{"formula": "amorphous Si35Al31Ta26Y8 oxynitride with 8% N", "xc": "ML-DFT-r2SCAN", "remark": "a learned potential made the glass", "formation energy [eV/atom]": -2.88}